# Estimates from a network trained on simulations for real and hypothetical materials

rhombohedral Nb4O13Tl4 (space group R3m, rhombohedral) / ML-DFT-r2SCAN / estimated band gap 0.07 eV